Approximate values from a learned model for possibly hypothetical materials (not simulated directly):

ScGa₂N₃ (space group P2₁/c) by ML-r2SCANh → formation energy -1.0 eV/atom
R-3m MgCN2(01-12) on Fd-3m Ge(111) by ML-r2SCAN+rVV10 with HSE06 band edges → valence offset (film less substrate) -2.7 eV
(101̄0)-oriented Fe₃Ir surface (space group P6₃/mmc) by ML-DFT-r2SCAN → surface energy 2.2 J/m2
(102̄)-oriented LiMgTi₂TaC₂O₃ surface (space group P2₁/m) by ML-DFT-r2SCAN → work function 3.1 eV
CoNbF₆ (space group Cmmm) by ML-DFT-r2SCAN → mean electron effective mass 14 m_e
Li6Mg7In2Hg3Pd4 (space group P-6m2) by ML-r2SCAN, quasi-harmonic to first order → mean linear thermal expansion at 300 K by r2SCAN 22 10⁻⁶/K
single-layer phosphorene on a Nb (100) electrode by ML-r2SCAN+rVV10 → unrelaxed work of separation 6.4 J/m²
Y2ZrIr4Ga3 (space group P-4m2), (113) surface by ML-DFT-r2SCAN → surface energy 1.6 J/m2
In₃N₂ (space group R3̄m), N vacancy hopping, path: the easiest by ML-r2SCAN on a learned potential's paths → migration barrier 1.4 eV
CaGa₂S₄ (calcium gallium sulfide) (space group I4̄), T = 300 K by ML-r2SCAN+rVV10 → isotopically pure lattice thermal conductivity 1.5 W/(m K)
HgC6As (space group P-4m2) by ML-DFT-PBEsol → estimated band gap 0.0 eV
a-Se-Ge-As (13 at.% Ge and 12 at.% As, balance Se) by ML-r2SCAN+rVV10 (remark: a learned potential made the glass) → formation energy -0.1 eV/atom
BaSeS₄ (space group R3m) by ML-DFT-r2SCAN → electronic permittivity 5.2
In₀.₂₅Ga₀.₇₅As₀.₆₈₇₅Sb₀.₃₁₂₅/In₀.₆₂₅Al₀.₃₇₅P₀.₆₈₇₅Sb₀.₃₁₂₅ interface, pseudomorphic on InP(001) by ML-HSE06 + SOC (remark: this method failed a lab check) → electron barrier from the first layer into the second 0.5 eV
BeSiAs₂ (space group Pmc2₁), temperature: 300 by ML-DFT-r2SCAN → mean lattice thermal conductivity with one isotope of each element at 300 K by the Boltzmann equation in r2SCAN 115 W/(m K)
NaMoO₂(PO₄) (space group P2₁/c) by ML-DFT-HSE06 → estimated band gap 4.4 eV